Task: estimate the ML-DFT-r2SCAN result for Er3Co2As4(100) (space group C2/m).
Answer: work function φ 3.68 eV

Task: estimate the ML-r²SCAN+rVV10 result for amorphous Al77Ta18La5 oxide (remark: a learned potential made the glass).
Answer: energy of formation -3.21 eV per atom

Q: What does ML-r²SCAN with HSE06 band edges give for the VSb2/SiGe(110) contact (remark: this method failed a lab check)?
A: The electron Schottky barrier is 0.71 eV.

Task: estimate the ML-DFT-r2SCAN result for the (101) surface of Cs2RbScIn2S6 (space group C2/c).
Answer: ionisation energy 4.62 eV

Q: What does an ML model of an optimally tuned hybrid with spin-orbit coupling give for NaCuHfSeS2 (space group Cmcm)?
A: The estimated E_gap is 1.55 eV.

Task: estimate the ML-HSE06+SOC result for the Si0.6875Ge0.21875Sn0.09375/Ge interface on Ge(110) (remark: this method failed a lab check).
Answer: VBO (Si0.6875Ge0.21875Sn0.09375 − Ge) -0.35 eV

Task: estimate the ML-r²SCAN+rVV10 result for amorphous Ta0.47Ti0.25Nb0.18Si0.1O2.32 (remark: a learned potential made the glass).
Answer: energy of formation -3.04 eV per atom

Task: estimate the ML-r²SCAN+rVV10 result for CaYRhPd(210) (space group P4mm).
Answer: work function φ 3.13 eV